Compound, Space group, Theory, Intraband plasma frequency [eV]
Co3 Fe2 Sn1, P3̄m1, ML-r2SCAN, 5.4
Al2 Ga1 Zn2, P3̄m1, ML-r2SCAN, 9.5
Ge4 Pt9 Sr1 Ti6, I4mm, ML-r2SCAN, 2.1
Cu1 Mg4 Pt5, P4/mmm, ML-r2SCAN, 6.4
CeY2H6, Immm, ML-r2SCAN, 2.2
Pt8 V1, I4/mmm, ML-r2SCAN, 5.5
Cu1 Hf2 Sc2, C2/m, ML-r2SCAN, 2.4
Co1 Ho2 In8, P4/mmm, ML-r2SCAN, 4.3
Mo1 Ta1, Cm, ML-r2SCAN, 6.7
Be2 C2 Ti1, P3̄m1, ML-r2SCAN, 3.3
As1 Ce4 S3, I4/mmm, ML-r2SCAN+rVV10, 3.3
Ca1 Cu1 Zn1, Imm2, ML-r2SCAN, 4.8